{"compound": "PuAg2IrI10", "space_group": "Imma", "method": "ML-r2SCAN+rVV10 shifted to the HSE06 gap", "efficiency of an ideal solar cell 0.5 μm thick by direct absorption [%]": 24.3}